Machine-learning estimates, not calculations

1. P3̄1m Ta₂N(101̄0) on a P3̄m1 SrMg₂N₂(101̄1) substrate: ML-r2SCAN+rVV10 (remark: this method failed a lab check: work of separation) work of separation 2.5 J/m²
2. R3̄ MgTiO₃(011̄2) on a P4̄3m Cu₃TaS₄(110) substrate: ML-r2SCAN+rVV10 work of separation 0.7 J/m²
3. Im-3m Cs(110) on P63/mmc Nb2AlC(0001): ML-r2SCAN+rVV10 work of separation 0.8 J/m²
4. Cmcm HfTe₅(010) on a P6₃/mmc Os(0001) substrate: ML-r2SCAN+rVV10 work of separation 1.3 J/m²
5. P6₃/mcm Sc₅Si₃(101̄0) on an Im3̄m Nb(110) substrate: ML-r2SCAN+rVV10 work of separation 3.9 J/m²
6. R3̄m Sr₂NBr(101̄4) on a P4₂/mnm MgF₂(101) substrate: ML-r2SCAN+rVV10 work of separation 0.5 J/m²
7. Im3̄m Nb(100) on a Fm3̄m Al(111) substrate: ML-r2SCAN+rVV10 work of separation 3.7 J/m²
8. Pm-3m FeNi3(110) on I-42d CuInS2(101): ML-r2SCAN+rVV10 (remark: this method failed a lab check: work of separation) work of separation 2.5 J/m²
9. Pm3̄m Ni₃Si(111) on a P4₂/mbc SeO₂(100) substrate: ML-r2SCAN+rVV10 (remark: this method failed a lab check: work of separation) work of separation 0.8 J/m²
10. Fm3̄m Pt(110) on a Fm3̄m Rb₂O(110) substrate: ML-r2SCAN+rVV10 (remark: this method failed a lab check: work of separation) work of separation 1.6 J/m²
11. Pm3̄n W(111) on a Fm3̄m K₂PtCl₆(111) substrate: ML-r2SCAN+rVV10 (remark: this method failed a lab check: work of separation) work of separation 2 J/m²
12. Immm LiC(101) on an Imma SiB₃(110) substrate: ML-r2SCAN+rVV10 work of separation 2.2 J/m²